Machine-learning estimates, not calculations

We ran ML-predicted r2SCAN+rVV10 on NiAl (110) in contact with rutile-structured SnO2 (110) (remark: this method failed a lab check: a work of adhesion's change between two substrates) and found that its W_sep is 1.76 J/m^2.

We ran ML-predicted r2SCAN+rVV10 on LiRhO2 (0001) (R-3m) grown on B6As (01-12) (R-3m) and found that its W_sep is 2.08 J/m^2.

When Cr3C2 (001) (Pnma) grown on Co2FeAl (100) (Fm-3m) is calculated with ML-predicted r2SCAN+rVV10, the W_sep is 5.32 J/m^2.

When Ni3N (10-11) (P6322) grown on PbTiO3 (100) (P4mm) is calculated with ML-predicted r2SCAN+rVV10 (remark: this method failed a lab check: work of separation), the W_sep is 2.04 J/m^2.

We ran ML-predicted r2SCAN+rVV10 on Pt (100) (Fm-3m) grown on Ir3Si (001) (I4/mcm) and found that its W_sep is 4.86 J/m^2.

We ran ML-predicted r2SCAN+rVV10 on Pnma Co2Si(001) on R-3m AgScO2(0001) (remark: this method failed a lab check: work of separation) and found that its W_sep is 2 J/m^2.

We ran ML-predicted r2SCAN+rVV10 on Zr2InN (0001) (P63/mmc) grown on Bi2Se3 (0001) (R-3m) (remark: this method failed a lab check: work of separation) and found that its W_sep is 2.65 J/m^2.

We ran ML-predicted r2SCAN+rVV10 on Bi2O2Te (103) (I4/mmm) grown on AgScO2 (01-12) (R-3m) and found that its W_sep is 0.81 J/m^2.

When Sc5Ge3 (10-10) (P63/mcm) grown on Nb5Se4 (100) (I4/m) is calculated with ML-predicted r2SCAN+rVV10, the W_sep is 1.25 J/m^2.

When Imma BaAg2(011) on R-3m RbDyS2(10-14) is calculated with ML-predicted r2SCAN+rVV10 (remark: this method failed a lab check: work of separation), the W_sep is 0.91 J/m^2.

When LiGa (110) (Fd-3m) grown on ZnGeP2 (110) (I-42d) is calculated with ML-predicted r2SCAN+rVV10 (remark: this method failed a lab check: work of separation), the W_sep is 1.41 J/m^2.

We ran ML-predicted r2SCAN+rVV10 on YSi2 (10-11) (P6/mmm) grown on CaSnF6 (01-12) (R-3) (remark: this method failed a lab check: work of separation) and found that its W_sep is 0.75 J/m^2.

We ran ML-predicted r2SCAN+rVV10 on Ni3C (01-12) (R-3c) grown on SrGeTeO6 (0001) (P312) (remark: this method failed a lab check: work of separation) and found that its W_sep is 1.24 J/m^2.

We ran ML-predicted r2SCAN+rVV10 on Cu3Sn (001) (Pmmn) grown on CuInS2 (101) (I-42d) (remark: this method failed a lab check: work of separation) and found that its W_sep is 0.86 J/m^2.

When Pnma SrIn2O4(100) on R-3m AgScO2(0001) is calculated with ML-predicted r2SCAN+rVV10, the W_sep is 2.12 J/m^2.

When HgIn (10-14) (R-3m) grown on MoP2 (111) (Cmc21) is calculated with ML-predicted r2SCAN+rVV10, the W_sep is 1.51 J/m^2.

We ran ML-predicted r2SCAN+rVV10 on RuO2 (101) (P42/mnm) grown on V3B2 (110) (P4/mbm) and found that its W_sep is 5.66 J/m^2.

When P63/mmc Ti(10-11) on P42/n Zr3Si(100) is calculated with ML-predicted r2SCAN+rVV10, the W_sep is 3.83 J/m^2.

When Pt2Si (112) (I4/mmm) grown on Fe (100) (Im-3m) is calculated with ML-predicted r2SCAN+rVV10, the W_sep is 3.68 J/m^2.

We ran ML-predicted r2SCAN+rVV10 on MoSi2 (001) (I4/mmm) grown on Nb2Se (001) (C2/m) and found that its W_sep is 1.76 J/m^2.

We ran ML-predicted r2SCAN+rVV10 on CaTi2O4 (001) (Cmcm) grown on FePd (001) (P4/mmm) and found that its W_sep is 2.6 J/m^2.

When Cu15Si4 (110) (I-43d) grown on PdGa (110) (P213) is calculated with ML-predicted r2SCAN+rVV10, the W_sep is 3.09 J/m^2.

We ran ML-predicted r2SCAN+rVV10 on P-4m2 InGaP2(100) [zincblende (110)] on F-43m GaAs(110) and found that its W_sep is 1.81 J/m^2.

When NbPd3 (112) (I4/mmm) grown on TiAl3 (101) (I4/mmm) is calculated with ML-predicted r2SCAN+rVV10, the W_sep is 3.8 J/m^2.

We ran ML-predicted r2SCAN+rVV10 on Cu2ZnSnS4 (100) (I-4) grown on CaHBr (001) (P4/nmm) and found that its W_sep is 0.23 J/m^2.

When PdCoO2 (0001) (R-3m) grown on Cu2GeTe3 (121) (Imm2) is calculated with ML-predicted r2SCAN+rVV10, the W_sep is 2.95 J/m^2.

We ran ML-predicted r2SCAN+rVV10 on In (101) in contact with trigonal boria-structured B2O3 (01−11) (remark: this method failed a lab check: a work of adhesion's change between two substrates) and found that its W_sep is 0.24 J/m^2.

We ran ML-predicted r2SCAN+rVV10 on Ta2Ni (211) (I4/mcm) grown on Zr2InN (0001) (P63/mmc) and found that its W_sep is 4.3 J/m^2.

We ran ML-predicted r2SCAN+rVV10 on TaNi2 (001) (I4/mmm) grown on Co2Si (100) (Pnma) and found that its W_sep is 5.3 J/m^2.

When Pd13Te3 (111) (Fd-3m) grown on InAs (111)A (F-43m) is calculated with ML-predicted r2SCAN+rVV10 (remark: this method failed a lab check: work of separation), the W_sep is 2.44 J/m^2.

We ran ML-predicted r2SCAN+rVV10 on Li3Sb (110) (Fm-3m) grown on Ba2PbO4 (110) (I4/mmm) and found that its W_sep is 1.68 J/m^2.

We ran ML-predicted r2SCAN+rVV10 on SnO2 (100) (P42/mnm) grown on LiZnN (100) (F-43m) and found that its W_sep is 1.14 J/m^2.